amorphous Ti67Si20Al13 oxide
functional: ML-r2SCAN
remark: a learned potential made the glass
form. energy: -2.92 eV/atom

Sb8Se9S3 in P-1, Tm on Sb's site
functional: an ML model of the study of a defect (r²SCAN+rVV10, against HSE06's band edges)
remark: further charges may be stable
mid-gap defect formation energy in the most favourable chemical-potential limit: 0.50 eV

monoclinic Au3RhSb2(001) surface in P2/m, No. 10
functional: ML-r2SCAN
adsorption energy of CO calculated with the r²SCAN functional: -0.53 eV

amorphous As82Hf11Sc7 oxynitride with 15% N
functional: ML-r2SCAN
remark: a learned potential made the glass
form. energy: -1.90 eV/atom

VIr3/GaAs(110)
functional: ML-r2SCAN
interface energy E_int: 1.17 J/m^2

tetragonal AlHf2B2 in I-4m2, No. 119
functional: ML-r2SCAN
formation energy: -0.74 eV/atom

hexagonal Cu2Ni3Ba in P6/mmm, No. 191
functional: ML-r2SCAN
formation energy: 0.08 eV/atom

LaCuO3(10-14) [R-3c] grown on SiO2(10-11) [P3_221], lattice match 2
functional: ML-r²SCAN+rVV10
remark: this method failed a lab check
separation work: 2.69 J/m^2

triclinic CuHo2Ge4O12 in P-1, No. 2, temperature: 300 K
functional: ML-r2SCAN
phonon thermal conductivity of the isotopically pure crystal: 4.3 W/m-K

largely disordered AlBa in contact with a-Al2O3, interfacial oxygen 4.5 nm⁻²
functional: ML-r2SCAN
remark: a learned potential made the glass; this method failed a lab check
effective work function: 3.02 eV

Cs2CeCu3F12 in R-3m
functional: ML-r2SCAN
hole effective mass: 7.4 mₑ

rhombohedral Co2Zr30Na11CN36 in R3m, No. 160
functional: ML-r2SCAN
incompressibility: 165 GPa

orthorhombic Sn2Ti12Zr2TeN9(010) surface in Cmmm, No. 65
functional: ML-r2SCAN
surface energy σ: 0.19 J/m^2

tetragonal dimagnesium titanate, substitutional Zn on the Ti site, under the most favorable growth conditions for the defect
functional: ML-r²SCAN with HSE06 band edges
remark: further charges may be stable
defect formation energy at mid-gap: 1.51 eV

monoclinic MnSc3Ba4O12 in C2/c, No. 15
functional: ML-r2SCAN
formation energy: -3.11 eV/atom

tetragonal Zn4CdY3 in P4/mmm, No. 123, Cd_Y–Y_Cd double antisite, charge: 0
functional: ML-r2SCAN
total energy change on exchanging the positions of two nearby atoms: 1.16 eV